Estimates, from a fitted model

# ML-estimated Debye temperature [kelvins]; ML-estimated enthalpy of formation ΔH_f [eV per atom]; ML-estimated room-temperature thermal conductivity [W m⁻¹ K⁻¹]; ML-estimated mean atomic volume [Å³ per atom]
Cr0.57Ru0.43 470, 0.02, 13.5, 12.88
LiYb2Ge2Te0.01S0.99 254, -1.13, 1.81, 20.5
FeSnPt2 [P63/mmc] 209, -0.40, 17.5, 15.74
SnAg 187, -0.01, 55, 22.2
SrY2NiO5 420, -3.10, 2.83, 13.00
LaAlPt4 274, -0.98, 14.9, 17.72
WO2.65F0.35 [Pm-3m] 360, -2.26, 6.2, 13.16
Co0.34Mo0.66 [Im-3m] 432, 0.01, 18.8, 13.87
Nd0.85Co4Sb11.5Pb0.5 289, -0.25, 3.56, 22.4
Ni6Cl0.9W5.1C [Fd-3m] 387, -0.14, 5.6, 12.58
Pb0.1Sn0.9Se0.06S0.94 214, -0.48, 0.68, 25.0
HoTaTiV 198, -0.01, 12.7, 19.64
Ag3Cd2TbO6 [C2/m] 258, -1.32, 2.58, 14.75
Ti9S2 398, -0.63, 3.15, 16.13
DySi2Pd2 328, -0.94, 32.6, 16.73
Fe2CdTe3 172, -0.23, 2.33, 27.0